crystal  space group  theory  lowest plasmon energy [eV]
Sc$_{5}$Ni$_{2}$ intermetallic  No. 72  ML-r²SCAN  13.2